Predictions of a model fitted to DFT.

[ML-r²SCAN] Ta4Mn5V3FeW5 in Cmmm: σ_abs/V for a small spherical nanoparticle in water at λ = 400–700 nm = 9.9 μm²/μm³
[ML-r²SCAN] Sr2RhAu in P21/m: σ_abs/V for a small spherical nanoparticle in water at λ = 400–700 nm = 20.6 μm²/μm³
[ML-r2SCAN+rVV10] Cs2Cu2As in #12: σ_abs/V for a small spherical nanoparticle in water at λ = 400–700 nm = 13.1 μm²/μm³
[ML-r²SCAN] Sc4Mg3Pd in #139: σ_abs/V for a small spherical nanoparticle in water at λ = 400–700 nm = 25.1 μm²/μm³
[ML-r2SCAN+rVV10] Mg2Hg in I4/mmm: σ_abs/V for a small spherical nanoparticle in water at λ = 400–700 nm = 7.92 μm²/μm³
[ML-r²SCAN] Ca4Mg2Ga5Au in Pm: σ_abs/V for a small spherical nanoparticle in water at λ = 400–700 nm = 15.7 μm²/μm³
[ML-r²SCAN] Mo3Au5 in #38: σ_abs/V for a small spherical nanoparticle in water at λ = 400–700 nm = 11.6 μm²/μm³
[ML-r²SCAN] CoPd2 in #166: σ_abs/V for a small spherical nanoparticle in water at λ = 400–700 nm = 14.5 μm²/μm³
[ML-r²SCAN] TaCr5GeP6 in #25: σ_abs/V for a small spherical nanoparticle in water at λ = 400–700 nm = 10.6 μm²/μm³
[ML-r²SCAN] LaZnSi in I41md: σ_abs/V for a small spherical nanoparticle in water at λ = 400–700 nm = 14.3 μm²/μm³
[ML-r²SCAN] Fe2SiAg2AsP2 in #8: σ_abs/V for a small spherical nanoparticle in water at λ = 400–700 nm = 11.8 μm²/μm³
[ML-r²SCAN] LaTaNi3 in #194: σ_abs/V for a small spherical nanoparticle in water at λ = 400–700 nm = 11.7 μm²/μm³
[ML-r²SCAN] In15GaSn4 in #123: σ_abs/V for a small spherical nanoparticle in water at λ = 400–700 nm = 3.81 μm²/μm³
[ML-r2SCAN+rVV10] La5SbS4 in #12: σ_abs/V for a small spherical nanoparticle in water at λ = 400–700 nm = 20.6 μm²/μm³
[ML-r²SCAN] Ti6RhAu in #5: σ_abs/V for a small spherical nanoparticle in water at λ = 400–700 nm = 14.4 μm²/μm³
[ML-r²SCAN] MnZr2N3 in Immm: σ_abs/V for a small spherical nanoparticle in water at λ = 400–700 nm = 14.3 μm²/μm³
[ML-r²SCAN] RuPtZn2 in Fm-3m: σ_abs/V for a small spherical nanoparticle in water at λ = 400–700 nm = 18.6 μm²/μm³
[ML-r²SCAN] Li14AgSn6B2Rh in #6: σ_abs/V for a small spherical nanoparticle in water at λ = 400–700 nm = 18.7 μm²/μm³
[ML-r²SCAN] AuGd2Ag2Sn7 in #166: σ_abs/V for a small spherical nanoparticle in water at λ = 400–700 nm = 12.3 μm²/μm³
[ML-r²SCAN] Pd6GeMn in #123: σ_abs/V for a small spherical nanoparticle in water at λ = 400–700 nm = 12.5 μm²/μm³
[ML-r²SCAN] Y8C3OSe4 in #166: σ_abs/V for a small spherical nanoparticle in water at λ = 400–700 nm = 11.9 μm²/μm³
[ML-r2SCAN+rVV10] RhGe2 in #12: σ_abs/V for a small spherical nanoparticle in water at λ = 400–700 nm = 10.1 μm²/μm³
[ML-r²SCAN] Mg6In2Co in #143: σ_abs/V for a small spherical nanoparticle in water at λ = 400–700 nm = 8.92 μm²/μm³
[ML-r²SCAN] Ca4Au3Zn in #123: σ_abs/V for a small spherical nanoparticle in water at λ = 400–700 nm = 40.2 μm²/μm³
[ML-r²SCAN] Mg5Nb6Bi in #71: σ_abs/V for a small spherical nanoparticle in water at λ = 400–700 nm = 12.7 μm²/μm³
[ML-r²SCAN] AgAu6In in #38: σ_abs/V for a small spherical nanoparticle in water at λ = 400–700 nm = 27.2 μm²/μm³
[ML-r²SCAN] Ta2Co3Zn in #146: σ_abs/V for a small spherical nanoparticle in water at λ = 400–700 nm = 10.6 μm²/μm³
[ML-r²SCAN] Sc4Pd12Au in #229: σ_abs/V for a small spherical nanoparticle in water at λ = 400–700 nm = 9.8 μm²/μm³
[ML-r²SCAN] CrNi9Ga2 in P4/mmm: σ_abs/V for a small spherical nanoparticle in water at λ = 400–700 nm = 13.7 μm²/μm³
[ML-r²SCAN] SrIr7Zn5 in Imm2: σ_abs/V for a small spherical nanoparticle in water at λ = 400–700 nm = 13.2 μm²/μm³
[ML-r²SCAN] Ca2Pt6Zr in #12: σ_abs/V for a small spherical nanoparticle in water at λ = 400–700 nm = 14.7 μm²/μm³
[ML-r²SCAN] Ca2YScSe4 in #10: σ_abs/V for a small spherical nanoparticle in water at λ = 400–700 nm = 9.5 μm²/μm³